Calculated results with some random noise added

monoclinic HfO2, Al_Hf substitution paired with a vacancy on the O site | approximate HSE06 (remark: at or just beyond a band edge in HSE06) | energy of the -2/-3 transition below the conduction band bottom 0.2 eV
4H-SiC (space group P63mc), vacancy on the C sublattice paired with one N atom in place of a host C atom at nearest-neighbour distance | approximate HSE06 | 0/-1 thermodynamic level below the CBM 0.59 eV